| Formula | Symmetry | Case | Functional | Remark | Result |
|---|---|---|---|---|---|
| amorphous Ca66Si34 oxide | - | - | ML-r2SCAN+rVV10 | a learned potential made the glass | Young's modulus E 74 GPa |
| RbWRuO6 | R-3m, rhombohedral | - | ML-r2SCAN+U | - | G 48.6 GPa |
| Si0.5Ge0.4375Sn0.0625/Si0.3125Ge0.6875 on Si0.875Ge0.125(001) | - | - | ML-HSE06 + SOC | this method failed a lab check | band offset CBM(Si0.3125Ge0.6875) − CBM(Si0.5Ge0.4375Sn0.0625) 0.11 eV |
| Cu | Fm-3m, cubic | Co as a dilute alloying solute | ML-r2SCAN | - | E_sol relative to the pure solute element 0.53 eV |
| FeB4/GaSb(110) Schottky contact | - | - | ML-r2SCAN with HSE06 band edges | this method failed a lab check | Schottky barrier height for electrons 0.24 eV |
| V3TcO7 | P4/mbm, tetragonal | - | ML-r2SCAN | - | G 105 GPa |
| Sr3Au on amorphous ZrO2 | - | - | ML-r2SCAN | a learned potential made the glass; this method failed a lab check | effective work function 3.54 eV |
| Cd0.375Zn0.625Te/InSb0.3125P0.6875 interface, pseudomorphic on GaSb(001) | - | - | ML-HSE06 + SOC | this method failed a lab check | band offset VBM(Zn0.625Cd0.375Te) − VBM(InP0.6875Sb0.3125) -0.13 eV |
| Y2ScAgP4 | P2/m, monoclinic | - | ML-r2SCAN | - | bulk modulus B 88 GPa |
| CsAuU2V2O12 | C2 | (11-1) surface, from the bulk band edges | ML-HSE06 | - | valence band maximum below the vacuum level 7.30 eV |
| CaMnB2O6 | C2/c | (11-1) surface | ML-PBEsol | - | surface energy γ 0.96 J/m2 |
| VSe | P4/nmm | - | ML-r2SCAN+rVV10 | without LO-TO splitting | top zone-centre optical mode 303 cm^-1 |
| FeO(OH) | Cmc21 | (100) surface | ML-r2SCAN+U+rVV10 | - | surface energy γ 0.84 J/m2 |
| film of Pb(111) on LiTaO3(10−10) (lithium niobate structure) | - | - | ML-r2SCAN+rVV10 with HSE06 band edges | - | Schottky barrier height for electrons 1.11 eV |
| Ni4BiAs2 | P63/mmc, hexagonal | - | ML-r2SCAN | - | bulk modulus B 135 GPa |
| monolayer HfS2 on a RhTe2 electrode | - | - | ML-r2SCAN+rVV10 | - | unrelaxed work of separation W_sep 0.26 J/m2 |
| CeRuPtIn | I-4m2, tetragonal | - | ML-r2SCAN | - | unscreened plasma frequency 2.48 eV |
| MgRhIrZn | F-43m | (110) surface | ML-r2SCAN | - | surface energy γ 1.85 J/m2 |
| La6Sn2N | Amm2, orthorhombic | - | ML-r2SCAN | - | ΔE_f -0.84 eV atom⁻¹ |
| Rb4SbP2PdRhSe12 | P-1 | - | ML-HSE06 | - | predicted electronic band gap 1.95 eV |
| La6BSe2S3 | P63/mmc | - | ML-HSE06 | - | predicted electronic band gap 0.00 eV |
| K8U4TeSe7Br16 | I41/a | - | ML-r2SCAN+rVV10 | - | predicted electronic band gap 0.89 eV |
| TlPdS4 | Pmc21 | - | ML-r2SCAN | - | ΔE_f -0.25 eV atom⁻¹ |
| Ta15Ti4Si2 | P4/mmm, tetragonal | - | ML-r2SCAN+rVV10 | - | G 63 GPa |